Learned estimates of DFT results for known or invented materials (not first-principles results):

Calculations on BaSb2O6 (Fddd) with ML-r²SCAN and HSE06 yield a low-frequency dielectric constant of 9. With ML-r²SCAN+U, with HSE06's ε∞, we obtain for Ba4 Bi2 Mn3 O10 (P-1, no. 2) a low-frequency dielectric constant of 23.